{"compound": "InMg6RbTe6S2", "space_group": "No. 9", "method": "ML-r²SCAN+rVV10", "G [GPa]": 11.4}
{"compound": "Ga3Zr3C", "space_group": "No. 227", "method": "ML-DFT-r2SCAN", "remark": "without LO-TO splitting", "highest optical phonon frequency at Γ [cm^-1]": 552}
{"compound": "ReMnCa2O6", "space_group": "No. 14", "system": "(10-1) slab", "method": "ML-DFT-r2SCAN", "work function [eV]": 4.14}
{"compound": "Sc3Se3O", "space_group": "No. 15", "method": "ML-r²SCAN+rVV10", "predicted bandgap [eV]": 0.00}
{"compound": "film of NiAl (110) on ZnO (11−20)", "method": "ML-r²SCAN+rVV10 with HSE06 band edges", "n-type Schottky barrier height [eV]": -0.07}
{"compound": "Pt3CoFe2Be2", "space_group": "No. 229", "method": "ML-DFT-r2SCAN", "formation energy [eV per atom]": -0.39}
{"compound": "film of Li (110) on α-cristobalite-type SiO2 (101)", "method": "ML-r²SCAN+rVV10", "remark": "this method failed a lab check", "W_sep [J/m2]": 0.32}
{"compound": "V3Sn/SiGe (100) contact", "method": "ML-DFT-r2SCAN", "interface energy [J/m2]": 0.65}
{"compound": "face-centered cubic Au", "system": "dilute S impurity", "method": "ML-DFT-r2SCAN", "heat of solution with respect to the pure elemental solute [eV]": 1.44}
{"compound": "bilayer GeS2", "method": "ML-r²SCAN+rVV10", "remark": "this method failed a lab check", "work of separation W_sep [J/m2]": 0.243}
{"compound": "C7H6O4N3S2Cl", "space_group": "No. 1", "method": "ML-r²SCAN+rVV10", "formation energy [eV per atom]": -0.28}
{"compound": "RhSrGe", "space_group": "No. 62", "system": "(101) slab", "method": "ML-RPBE", "E_ads(C) from RPBE [eV]": 2.82}
{"compound": "Cu3TlBe3Sc3S11", "space_group": "No. 122", "method": "ML-DFT-r2SCAN", "remark": "without LO-TO splitting", "highest optical phonon frequency at Γ [cm^-1]": 527}
{"compound": "OCr7", "space_group": "No. 123", "method": "ML-PBEsol with spin–orbit coupling", "ρ(300 K) [μΩ cm]": 48}
{"compound": "Cu(001) on CaSnO3(001) (orthorhombic perovskite structure)", "method": "ML-r²SCAN+rVV10", "remark": "this method failed a lab check", "W_sep [J/m2]": 1.57}
{"compound": "Sr(111) on BaO-ended BaTiO3(001) (cubic perovskite structure)", "method": "ML-r²SCAN+rVV10", "remark": "this method failed a lab check", "W_sep [J/m2]": 0.77}